ML estimates:

Al1 Pd3 Sc4 (space group P4/mmm, No. 123) by ML-DFT-r2SCAN => interband ε2 (1.5 eV) 12.5
Ca5 Ge11 Mo3 Ni12 Sc6 (space group P4/mmm, No. 123) by ML-DFT-r2SCAN => interband ε2 (1.5 eV) 23.8
Ag3 Au1 Rh2 W3 (space group P-62m, No. 189) by ML-DFT-r2SCAN => interband ε2 (1.5 eV) 32.8
Ba4PdAu (space group P4/mmm) by ML-DFT-r2SCAN => interband ε2 (1.5 eV) 16.8
Cl1 Pt9 Y2 (space group R-3m, No. 166) by ML-DFT-r2SCAN => interband ε2 (1.5 eV) 32.2
Fe1 Ge1 Li1 (space group P2_1/m, No. 11) by ML-DFT-r2SCAN => interband ε2 (1.5 eV) 20.7
Y2Ru6BC (space group Fm-3m) by ML-DFT-r2SCAN => interband ε2 (1.5 eV) 15.8
TiNi5Ga (space group P4/mmm) by ML-DFT-r2SCAN => interband ε2 (1.5 eV) 47.1
CsCe12O24 (space group R-3) by ML-DFT-r2SCAN => interband ε2 (1.5 eV) 0.438
Mg2ZrCu2Rh2 (space group Immm) by ML-DFT-r2SCAN => interband ε2 (1.5 eV) 23.6
Mg3S (space group P4/mmm) by ML-r2SCAN+rVV10 => interband ε2 (1.5 eV) 22.6
B4 Ga2 Ta1 Ti2 (space group P6/mmm, No. 191) by ML-DFT-r2SCAN => interband ε2 (1.5 eV) 21.3
Al3 Re12 Zn1 (space group P4/mmm, No. 123) by ML-DFT-r2SCAN => interband ε2 (1.5 eV) 32.6
Li2 S4 Sb1 Sn1 (space group Pmn2_1, No. 31) by ML-r2SCAN+rVV10 => interband ε2 (1.5 eV) 4.15
Ba2IrGe2 (space group C2/m) by ML-DFT-r2SCAN => interband ε2 (1.5 eV) 14.3
Ag1 Al2 Ba1 Sn1 (space group Imm2, No. 44) by ML-DFT-r2SCAN => interband ε2 (1.5 eV) 19.8
As2 Bi3 S1 Sc6 (space group C2/m, No. 12) by ML-DFT-r2SCAN => interband ε2 (1.5 eV) 13.9
O3 S2 Sb1 Y6 (space group C2/m, No. 12) by ML-DFT-r2SCAN => interband ε2 (1.5 eV) 12.0
N2 O2 Ti3 (space group Cmmm, No. 65) by ML-DFT-r2SCAN => interband ε2 (1.5 eV) 6.02
C4 Mg1 Nb5 Ti2 (space group P-62m, No. 189) by ML-DFT-r2SCAN => interband ε2 (1.5 eV) 26.6
Al5 Ba1 La1 Pt1 (space group Imm2, No. 44) by ML-DFT-r2SCAN => interband ε2 (1.5 eV) 25.5
Cu1 Ru1 Sc3 (space group Cmcm, No. 63) by ML-DFT-r2SCAN => interband ε2 (1.5 eV) 19.2
Ba3Ga11 (space group Immm) by ML-DFT-r2SCAN => interband ε2 (1.5 eV) 28.3
Pt5 Y4 Zn1 (space group P4/mmm, No. 123) by ML-DFT-r2SCAN => interband ε2 (1.5 eV) 15.6